Machine-learning estimates, not calculations

## copper dialuminide (110)/iron palladium (101)
ML-estimated r2SCAN+rVV10 results
work of separation (WoS): 3.39 J/m2

## titanium aluminide (101)/titanium monosilicide (110) interface
ML-estimated r2SCAN+rVV10 results
remark: this method has passed no lab check, and failed one on pairs that react
interfacial cleavage energy: 3.04 J/m2

## silver(100)/technetium(0001)
ML-estimated r2SCAN+rVV10 results
work of separation (WoS): 2.99 J/m2

## tantalum nitride (11-20) [P-62m]/thorium(110)
ML-estimated r2SCAN+rVV10 results
work of separation (WoS): 3.02 J/m2

## tantalum diantimonide (20-1)/dinickel germanide (100)
ML-estimated r2SCAN+rVV10 results
work of separation (WoS): 2.03 J/m2

## molybdenum monocarbide (11-20)/ThNi$_2$(0001)
ML-estimated r2SCAN+rVV10 results
work of separation (WoS): 4.28 J/m2

## rhenium(0001)/monoclinic molybdenum dioxide (010)
ML-estimated r2SCAN+rVV10 results
work of separation (WoS): 3.33 J/m2

## nickel disilicide (111)/molybdenum disilicide (001)
ML-estimated r2SCAN+rVV10 results
work of separation (WoS): 2.46 J/m2